Surrogate-model predictions

According to estimated HSE06, the Zn_Hf-Li_i complex in Hf0.5Zr0.5O2 in hafnia's polar orthorhombic form, with Hf and Zr in alternate (001) planes has a complex binding energy for total charge +1 of 0.78 eV.
At the ML-estimated HSE06 level, B substituting for Si paired with a Lu atom occupying a Si site in beta-Si3N4 shows a charge-conserving binding energy for B_Si(0) + Lu_Si(-1) → B_Si–Lu_Si(-1) of 0.9 eV.
At the ML-HSE06 level, the nearest-neighbour pair of F at a site normally held by O and one Re atom in place of a host Al atom in α-Al2O3 (remark: shallow levels aren't counted) shows a depth of the +3/+2 level below the CBM of 5.71 eV.
At the estimated HSE06 level, B substituting for Si next to Cl on the C site in 3C-SiC shows a binding energy (positive if they attract) (Fermi level at the valence band's top) of 2.66 eV.
According to surrogate HSE06, the As_N-C_i complex in wurtzite AlN (remark: shallow levels aren't counted) has a +2/+1 charge-state transition energy above the VBM of 1.97 eV.
At the ML-estimated HSE06 level, a complex of Ga substituting for S and a Si atom occupying a Mo site in molybdenite (MoS2) (P63/mmc) shows a binding energy with pair and constituents neutral of 1.27 eV.
According to ML-predicted HSE06, the V_Ti-Cl_i complex in tetragonal SrTiO3 has a reaction energy gain for v_Ti(-4) + Cl_i(+1) → v_Ti–Cl_i(-3) of 1.7 eV.
According to surrogate HSE06, the nearest-neighbour pair of the Fe-on-W substitution and Ti substituting for W in bulk 2H-WS2 (remark: shallow levels aren't counted) has an energy of the 0/-1 transition above the valence band top of 0.17 eV.
According to surrogate r2SCAN, the -1 state of As_i in rhombohedral LiTaO3 has a migration barrier of 0.7 eV.
At the estimated HSE06 level, a vacancy of P next to interstitial Ni in zinc-blende InP (F-43m) (remark: shallow levels aren't counted) shows a transition level above valence band (+1/0) of 0.99 eV.
According to estimated HSE06, Lu on Hf's site next to interstitial Cr in monoclinic HfO2 (P21/c) has a binding energy associated with Lu_Hf(-1) + Cr_i(-1) → Lu_Hf–Cr_i(-2) of -0.05 eV.
At the surrogate HSE06 level, the nearest-neighbour pair of Be at a site normally held by Zn and a single Si atom replacing In in crystalline InGaZnO4, with Ga and Zn ordered in rows shows a binding energy of the complex formed via Be_Zn(+1) + Si_In(+1) → Be_Zn–Si_In(+2) of 0.01 eV.
At the ML-predicted HSE06 level, the S_O-Sn_Zn complex in wurtzite ZnO shows a binding energy of the pair in charge state +1 of -0.08 eV.
At the ML-predicted HSE06 level, a Cl atom at an interstitial site beside a C interstitial in diamond cubic Si (Fd-3m) shows a binding energy (positive if they attract) (C_i(0) + Cl_i(+1) → C_i–Cl_i(+1)) of 1.6 eV.
According to ML-estimated HSE, interstitial K next to interstitial vanadium (V, which isn't a vacancy) in cubic Y2O3 (Ia-3) has a binding energy of the complex (Kᵢ (q = +1) + vanadiumᵢ (q = -1) -> (Kᵢ–vanadiumᵢ) (q = 0), > 0 is attractive) of 0.6 eV.
At the ML-estimated HSE06 level, a complex of a lithium interstitial and an extra, interstitial sodium atom in monoclinic ZrO2 (P21/c) shows a binding energy of the pair in charge state +2 of -0.01 eV.
At the estimated r2SCAN level, Lu in interstitial configuration in the +3 charge state in GaN (wurtzite) shows a migration barrier of 1.56 eV.
At the surrogate HSE06 level, a nearest-neighbor pair of a Nb_In substitution and Al on the In site in bixbyite In2O3 shows a binding energy for E_F pinned at the conduction band's bottom of 0.11 eV.
According to ML-estimated HSE06, As occupying one N site and F at an interstitial site side by side in bulk hexagonal BN has a complex binding energy for total charge -1 of 0.57 eV.
According to ML-estimated HSE06, a single Se atom replacing O and Mo on the Ga sublattice on neighbouring sites in β-Ga2O3 has a complex binding energy for total charge +1 of 0.1 eV.
At the ML-estimated HSE06 level, a complex of interstitial Cr and a Fe interstitial in wurtzite BeO (remark: shallow levels aren't counted) shows a thermodynamic charge transition level (+6/+5) from the valence band of 0.83 eV.
According to estimated HSE06, P at a site normally held by Sn in the first coordination shell of substitutional Na on the Sn site in rutile SnO2 has a pair binding energy for a Fermi level at the valence band's top of 0.91 eV.
At the ML-HSE06 level, a complex of Ag in place of one Sc atom and a Sn_Sc substitution in bixbyite Sc2O3 shows a binding energy with the Fermi level at the conduction band's bottom of -0.22 eV.
According to estimated HSE06, Ba occupying one Ca site as a nearest neighbour of O occupying one F site in fluorite CaF2 has an association energy for Ba_Ca(0) + O_F(-1) → Ba_Ca–O_F(-1) of 0.33 eV.